Rough figures, taken from calculations and perturbed at random

Compound, Symmetry, System, Functional, Defect-pair binding energy for C_O(+2) + Sr_Hf(-2) → C_O–Sr_Hf(0) [eV]
HfZrO4, Pc, "C on O's site next to Sr on Hf's site, an ordered alloy", approximate HSE06, 1.43